Surrogate-model predictions

Sr3SnO (100) deposited on CaSb2O6 (10-12)
functional: ML-predicted r²SCAN+rVV10
remark: this method failed a lab check: work of separation
separation work: 2.56 J m-2

MnIr (110) deposited on GaAs (111)A
functional: ML-predicted r²SCAN+rVV10
remark: this method failed a lab check: work of separation
separation work: 2.34 J m-2

Ag (110) deposited on Pt (100)
functional: ML-predicted r²SCAN+rVV10
separation work: 3.33 J m-2

TaSe3 (001) deposited on RuGe (100)
functional: ML-predicted r²SCAN+rVV10
remark: this method failed a lab check: work of separation
separation work: 1.37 J m-2